Estimated by a model fitted to DFT

We ran ML-HSE06 on C incorporated on the O sublattice neighboring Te incorporated on the O sublattice in o-HfO₂ [Pca2₁, orthorhombic] and found that its Eb for (C_O–Te_O)²⁺ formed from C_O²⁺ + Te_O⁰ (isolated defects minus complex) is 1.9 eV.